Within ML-r2SCAN with HSE06 band edges, As on Si's site in Cu2ZnSiTe3S (Cm) (in the growth that favours it most) (remark: further charges may be stable) is found to have a formation energy ΔE$_{f}$ with the Fermi level at the center of the bandgap of 1.50 eV.
$\mathrm{O_{Bi}}$ in BiLi$_{3}$O$_{3}$ (C2/m) (in the growth limit that most favours this defect) was studied in ML-r2SCAN with HSE06 band edges (remark: further charges may be stable), where its formation energy ΔE$_{f}$ with the Fermi level at the center of the bandgap equals 3.01 eV.
Within ML-r2SCAN with HSE06 band edges, Li on B's site in LiGeBS4 (I-4) (in the growth that favours it most) (remark: further charges may be stable) is found to have a formation energy ΔE$_{f}$ with the Fermi level at the center of the bandgap of 1.63 eV.
$\mathrm{Tm_{Li}}$ in Li$_{5}$O$_{5}$Ta (C2/m) (in the growth limit that most favours this defect) was studied in ML-r2SCAN with HSE06 band edges (remark: further charges may be stable), where its formation energy ΔE$_{f}$ with the Fermi level at the center of the bandgap equals -1.03 eV.
$\mathrm{F_{i}}$ in BeCd$_{3}$Te$_{4}$ (Pmn2$_{1}$) was studied in an ML model of the study of a defect (r2SCAN+rVV10, against HSE06's band edges) (remark: further charges may be stable), where its defect formation energy (DFE) with E$_{F}$ at the center of the band gap, under defect-favoring growth conditions equals 1.23 eV.
F on O's site in Hf7ZrO16 (P-1) (in the growth that favours it most) was studied in ML-r2SCAN with HSE06 band edges (remark: further charges may be stable), where its formation energy ΔE$_{f}$ with the Fermi level at the center of the bandgap equals -1.41 eV.
Bi on Ba's site in Ba5Bi2O10 (Cc) (in the growth that favours it most) was studied in ML-r2SCAN with HSE06 band edges (remark: further charges may be stable), where its formation energy ΔE$_{f}$ with the Fermi level at the center of the bandgap equals 0.09 eV.
$\mathrm{Dy_{Hg}}$ in Cl$_{2}$Hg$_{3}$Se$_{2}$ (I2$_{1}$3) (in the growth limit that most favours this defect) was studied in ML-r2SCAN+rVV10 with HSE06 band edges (remark: further charges may be stable), where its formation energy ΔE$_{f}$ with the Fermi level at the center of the bandgap equals 0.69 eV.
$\mathrm{N_{Si}}$ in ordered Ba$_{1.5}$Ca$_{0.5}$Si (Ibam) (in the growth limit that most favours this defect) was studied in ML-r2SCAN with HSE06 band edges (remark: further charges may be stable), where its formation energy ΔE$_{f}$ with the Fermi level at the center of the bandgap equals 1.23 eV.
Within an ML model of the study of a defect (r2SCAN, against HSE06's band edges), interstitial F in Ag3SbS4 (Pmn21) (remark: further charges may be stable) is found to have a defect formation energy (DFE) with E$_{F}$ at the center of the band gap, under defect-favoring growth conditions of 0.96 eV.
Within an ML model of the study of a defect (r2SCAN+rVV10, against HSE06's band edges, with one trapped carrier's self-interaction removed), $\mathrm{S_{Se}}$ in NaNdSe$_{2}$ (R$\bar{3}$m) (remark: further charges may be stable) is found to have a defect formation energy (DFE) with E$_{F}$ at the center of the band gap, under defect-favoring growth conditions of 0.22 eV.
$\mathrm{W_{Mg}}$ in K$_{3}$LiMgMo$_{3}$S$_{6}$ (P1) (in the growth limit that most favours this defect) was studied in ML-r2SCAN+rVV10 with HSE06 band edges (remark: further charges may be stable), where its formation energy ΔE$_{f}$ with the Fermi level at the center of the bandgap equals 2.51 eV.
Within an ML model of the study of a defect (r2SCAN, against HSE06's band edges, with one trapped carrier's self-interaction removed), Li on Sr's site in Sr2PtTiO6 (P-3) (remark: further charges may be stable) is found to have a defect formation energy (DFE) with E$_{F}$ at the center of the band gap, under defect-favoring growth conditions of 1.11 eV.
Within ML-r2SCAN with HSE06 band edges, $\mathrm{V_{Ti}}$ in Ca$_{2}$Se$_{4}$Ti (P2/c) (in the growth limit that most favours this defect) (remark: further charges may be stable) is found to have a formation energy ΔE$_{f}$ with the Fermi level at the center of the bandgap of 1.76 eV.
$\mathrm{Cu_{i}}$ in langasite-type Ga$_{5}$HfLa$_{3}$O$_{14}$ was studied in an ML model of the study of a defect (r2SCAN, against HSE06's band edges) (remark: further charges may be stable), where its defect formation energy (DFE) with E$_{F}$ at the center of the band gap, under defect-favoring growth conditions equals 1.80 eV.
$\mathrm{Ga_{In}}$ in CuInS$_{4}$Si (I$\bar{4}$) (in the growth limit that most favours this defect) was studied in ML-r2SCAN with HSE06 band edges (remark: further charges may be stable), where its formation energy ΔE$_{f}$ with the Fermi level at the center of the bandgap equals 0.04 eV.
Within ML-r2SCAN+rVV10 with HSE06 band edges, $\mathrm{Pt_{Ag}}$ in AgBi$_{2}$ClSe$_{3}$ (P2$_{1}$/m) (in the growth limit that most favours this defect) (remark: further charges may be stable) is found to have a formation energy ΔE$_{f}$ with the Fermi level at the center of the bandgap of 0.89 eV.
Within an ML model of the study of a defect (r2SCAN, against HSE06's band edges), $\mathrm{Cu_{i}}$ in KPZn (P6$_{3}$/mmc) (remark: further charges may be stable) is found to have a defect formation energy (DFE) with E$_{F}$ at the center of the band gap, under defect-favoring growth conditions of 1.89 eV.
$\mathrm{V_{O}}$ in As$_{3}$NaO$_{9}$Ra (P2$_{1}$2$_{1}$2$_{1}$) (in the growth limit that most favours this defect) was studied in ML-r2SCAN with HSE06 band edges (remark: further charges may be stable), where its formation energy ΔE$_{f}$ with the Fermi level at the center of the bandgap equals 0.73 eV.
$\mathrm{Al_{i}}$ in CuIn$_{2}$PS$_{2}$ (I$\bar{4}$m2) was studied in an ML model of the study of a defect (r2SCAN, against HSE06's band edges) (remark: further charges may be stable), where its defect formation energy (DFE) with E$_{F}$ at the center of the band gap, under defect-favoring growth conditions equals 2.74 eV.
$\mathrm{Zn_{Mg}}$ in As$_{2}$MgSr$_{2}$ (Cmc2$_{1}$) (in the growth limit that most favours this defect) was studied in ML-r2SCAN+rVV10 with HSE06 band edges (remark: further charges may be stable), where its formation energy ΔE$_{f}$ with the Fermi level at the center of the bandgap equals 0.25 eV.
Within ML-r2SCAN with HSE06 band edges, $\mathrm{Mg_{N}}$ in NOSe$_{2}$Tb$_{3}$ (C2/m) (in the growth limit that most favours this defect) (remark: further charges may be stable) is found to have a formation energy ΔE$_{f}$ with the Fermi level at the center of the bandgap of 2.04 eV.
$\mathrm{H_{i}}$ in germanium disulfide (GeS$_{2}$) (P3$_{1}$21) was studied in an ML model of the study of a defect (r2SCAN+rVV10, against HSE06's band edges) (remark: further charges may be stable), where its defect formation energy (DFE) with E$_{F}$ at the center of the band gap, under defect-favoring growth conditions equals 1.25 eV.
$\mathrm{Ni_{i}}$ in Cs$_{5}$K$_{2}$NiSb$_{10}$ (P$\bar{1}$) (in the growth limit that most favours this defect) was studied in ML-r2SCAN+rVV10 with HSE06 band edges (remark: further charges may be stable), where its formation energy ΔE$_{f}$ with the Fermi level at the center of the bandgap equals 1.16 eV.